Surrogate-model predictions for possibly hypothetical materials

At the ML-r2SCAN level, Ti6Cr4Cd2Ni3Ir (P4/mmm, tetragonal) shows a Debye temperature (ΘD) of 401 K.